Values estimated by a neural network for real and hypothetical materials (not first-principles results).

Compound  Space group  System  Method  Median free path (heat carriers) [nm]
rhombohedral BaCrSnTe2AuSe8  #161  evaluated at temperature T = 300 K  ML-r2SCAN+rVV10  8.7